# Values estimated by a neural network for materials that may not exist (not calculations)

compound; symmetry; method; static permittivity
Ca4Mn3O3(TiO3)3(CO3); P63; ML-r²SCAN+U and HSE06; 20.6